Calculated results with some random noise added

{"compound": "HfZrO4", "space_group": "Pc", "system": "Si on the Hf sublattice as a nearest neighbour of Sc on the Hf sublattice, an ordered alloy", "method": "approximate HSE06", "reaction energy gain for Sc_Hf(-1) + Si_Hf(+1) → Sc_Hf–Si_Hf(0) [eV]": 0.27}
{"compound": "diamond cubic Si", "space_group": "Fd-3m", "system": "As on Si's site next to B on Si's site", "method": "approximate HSE06", "charge-neutral pair binding energy [eV]": 1.36}
{"compound": "zircon-type HfSiO4", "system": "substitutional B on the Si sublattice next to La replacing a Hf atom", "method": "approximate HSE06", "binding energy of the pair in charge state -1 [eV]": 0.4}
{"compound": "monoclinic ZrO2", "system": "F_O-Nb_Zr pair", "method": "approximate HSE06", "association energy for F_O(+1) + Nb_Zr(-1) → F_O–Nb_Zr(0) [eV]": 0.34}
{"compound": "zinc-blende GaAs", "system": "-2 state of Zr on the Ga site paired with a Ga vacancy", "method": "approximate r2SCAN", "long-range migration barrier (in all three dimensions) [eV]": 2.08}
{"compound": "SnO", "space_group": "P4/nmm", "system": "vanadium migration by the interstitial mechanism, tetragonal, charge +2, unpaired electrons: 3", "method": "approximate r2SCAN", "(0 0 1) in-plane migration barrier [eV]": 1.42}
{"compound": "α-quartz SiO2", "system": "hafnium at a silicon site next to substitutional phosphorus on the silicon sublattice", "method": "approximate HSE06", "remark": "Hf_Si–P_Si(-1) has rearranged away from the named sites; the host may rearrange around Hf_Si–P_Si(-1)", "E(+1/-1) − E_VBM [eV]": 5.33}
{"compound": "wurtzite GaN", "space_group": "P63mc", "system": "interstitial N adjacent to the As_N substitutional defect", "method": "approximate HSE06", "binding energy associated with As_N(0) + N_i(+1) → As_N–N_i(+1) [eV]": 0}
{"compound": "TiC", "space_group": "Fm-3m", "system": "Sn_Ti bound to a nearest-neighbour Ti vacancy, rock-salt", "method": "approximate r2SCAN", "remark": "The search reached its limit of time before it had tried every likely hop, so a lower path is likelier than usual; In r2SCAN the search met a form with two or more host atoms on other elements' sites, 4.6 eV under the path's top; The C atoms round a vacancy of Ti can bond to each other in many ways, of which a search meets only some", "migration energy (in all three dimensions) [eV]": 5.63}
{"compound": "diamond-cubic Ge", "space_group": "Fd-3m", "system": "P in place of one Ge atom next to substitutional Sb on the Ge sublattice", "method": "approximate HSE06", "binding energy (positive if they attract) (Fermi level at the valence band's top) [eV]": -0.48}
{"compound": "β-Ga2O3", "system": "N_O-N_O complex", "method": "approximate HSE06", "defect-pair binding energy for N_O(+1) + N_O(+2) → N_O–N_O(+3) [eV]": 3.1}
{"compound": "2H-MoS2", "system": "F substituting for S paired with a Re atom occupying a Mo site", "method": "approximate HSE06", "remark": "the donor level of Re_Mo is probably too deep", "binding energy for all-neutral constituents [eV]": 0.58}